# Learned estimates of DFT results for real and hypothetical materials (not first-principles results)

Task: estimate the ML-r2SCAN meta-GGA result for the (110) facet of orthorhombic BaSr2Zn2Ag2Sn (space group Pmc21, orthorhombic).
Answer: surface energy 0.61 J/m2

Task: estimate the ML-r2SCAN meta-GGA result for the (101) surface of SnWO4 (space group Pnma).
Answer: surface energy 0.21 J/m2

Q: What does ML-r2SCAN+rVV10 give for the (110) facet of monoclinic BaSn5Te6 (space group C2/m, monoclinic)?
A: The surface energy is 0.33 J/m2.

Task: estimate the ML-r2SCAN meta-GGA result for the (110) facet of tetragonal TiRu3Al2 (space group P4/mmm, tetragonal).
Answer: surface energy 2.52 J/m2

Task: estimate the ML-r2SCAN meta-GGA result for the (001) surface of Zr4TaP4 (space group I4/m).
Answer: surface energy 1.27 J/m2

Task: estimate the ML-r2SCAN meta-GGA result for the (211) facet of orthorhombic CsGaH4 (space group Pnma, orthorhombic).
Answer: surface energy 0.12 J/m2

Q: What does ML-r2SCAN+rVV10 give for the (010) surface of (PO2)W2F13 (space group P-1)?
A: The surface energy is 0.13 J/m2.

Q: What does ML-r2SCAN meta-GGA give for the (001) facet of tetragonal LaCu2ZnSi (space group P4/nmm, tetragonal)?
A: The surface energy is 1.43 J/m2.

Q: What does ML-r2SCAN+rVV10 give for the (010) facet of orthorhombic YAcO2Te (space group Cmcm, orthorhombic)?
A: The surface energy is 0.93 J/m2.

Q: What does ML-r2SCAN meta-GGA give for the (210) facet of orthorhombic dysprosium cobaltate (DyCoO3) (space group Pnma, orthorhombic)?
A: The surface energy is 1.88 J/m2.

Task: estimate the ML-r2SCAN meta-GGA result for the (100) facet of orthorhombic RbCaBiMoO6 (space group Pna21, orthorhombic).
Answer: surface energy 0.36 J/m2

Task: estimate the ML-r2SCAN+rVV10 result for the (301) facet of tetragonal FeNi3Sn3Te5 (space group I-42m, tetragonal).
Answer: surface energy 0.73 J/m2